Learned estimates of DFT results for materials that may not exist (not first-principles results).

ML-r²SCAN run on Y2HfTh2O10 (I4122), at 300 K finished: lattice thermal conductivity without isotope scattering = 5 W/m·K
ML-r²SCAN run on ZrGa2/AlGaSb2(001) finished: interface energy per unit area = 0.9 J/m^2